Estimates from a network trained on simulations for known or invented materials (not calculations):

formula & space group & theory & result \\
\hline
manganese monosilicide (MnSi) & I41/amd & ML-DFT-r2SCAN & ħω_p 3.14 eV \\
Hf2Pa2Zn2In & Cmcm & ML-DFT-r2SCAN & r2SCAN plasma frequency 2.50 eV \\
CeCoGe & P4/nmm & ML-DFT-r2SCAN & ħω_p 2.26 eV \\
Sc2Pd2Ga3 & C2/m & ML-DFT-r2SCAN & ħω_p 4.07 eV \\
Zr6Cu14Se17 & P2/m & ML-DFT-r2SCAN & ħω_p 1.05 eV \\
TiCuGaGe & Pmmm & ML-DFT-r2SCAN & ħω_p 5.39 eV \\
Cr2FeNi9 & P4/mmm & ML-DFT-r2SCAN & ħω_p 3.45 eV \\
Ag2GaSnY4 & I-4 & ML-DFT-r2SCAN & ħω_p 2.22 eV \\
Ca8GaIn2 & C2/m & ML-DFT-r2SCAN & ħω_p 1.70 eV \\
Ir2Pd8In & P1 & ML-DFT-r2SCAN & ħω_p 3.01 eV \\
Zr48InSn7Au8 & P2/m & ML-DFT-r2SCAN & ħω_p 2.07 eV \\
Co3GaSn5 & C2/m & ML-DFT-r2SCAN & ħω_p 2.41 eV \\